This document contains no calculations or measurements, only machine-learned estimates of what each named method would give. Some random noise has been added.

For a system consisting of the nearest-neighbour pair of an extra Nb atom on the monolayer and the Pd-on-Te substitution in ML MoTe2, the surrogate HSE06 hybrid DFT binding energy (cost of moving the two defects far apart, all species neutral) is about 0.7 eV.
According to surrogate r2SCAN+rVV10, the relaxed adhesion energy (work per area to split the interface, minimized over which surface keeps the impurity) for the Ir (001)/VN (110) junction incorporating 1.3e15 B atoms per square centimetre (remark: this method has passed no lab check, and failed one on pairs that react) equals about 3.98 J/m^2.
Estimated relaxed work of separation (impurity left on the energetically preferred surface) for the Zn (0001)/Al-ended Ti2AlC (0001) boundary decorated with 12.4 atoms/nm² of Mn (remark: not checked against measurements) (surrogate r2SCAN meta-GGA): 3.38 J/m^2.
Estimated defect binding energy (pair and separate parts all uncharged, positive means bound) for substitutional As on the S site and a single Pd adatom in adjacent positions in the ML WS2 lattice (surrogate HSE06 hybrid DFT): about 2.5 eV.
Surrogate HSE06 hybrid DFT pair stabilization energy (energy saved by combining two neutral defects into a neutral complex) for the 1NN complex of a vacancy on the W sublattice with Zn substituting for W in ML WSe2: 0.4 eV.
Applied to Ag (111) on α-cristobalite-type SiO2 (101) with a sheet density of 1.1e15 F atoms per cm² trapped beneath the film (remark: not checked against measurements), surrogate r2SCAN meta-GGA gives the work of separation (relaxed separated slabs minus the joined interface, per unit area, with the impurity on its preferred side) as about 0.63 J/m^2.
In surrogate HSE06 hybrid DFT, the binding energy of the complex (positive means attraction) for neutral defects associated with a defect pair of a Si vacancy defect and F replacing Si in zinc-blende SiGe (F4̄3m, modeled as an ordered alloy) is 1.98 eV.
Density functional theory with surrogate r2SCAN+rVV10 puts the film-substrate work of separation (including relaxation, with the impurity remaining on the surface where it is more stable) for Ta-ended tungsten carbide-type TaN (0001) coated with Cr (110), with an amount of Cl equivalent to 0.42 ML at the boundary (remark: this method has passed no lab check, and failed one on pairs that react) at 0.67 J/m^2.
For the Ir (111)/RuB2 (110) interface after the addition of C at a dose of 3.0e14 cm^-2 (remark: not checked against measurements), the surrogate r2SCAN meta-GGA relaxed interfacial work of separation is about 3.0 J/m^2.
